Estimates for ideal, clean interfaces

Compound	Functional	Remark	Result
Bi (0001)/O-ended PtCoO₂ (0001)	estimated r2SCAN+rVV10	this method has passed no lab check, and failed one on pairs that react	interfacial cleavage energy 1.51 J m⁻²
Im3̄m K (100) on top of Pm3̄m HfIr₃ (100)	estimated r2SCAN+rVV10	-	work of separation (WoS) 1.63 J m⁻²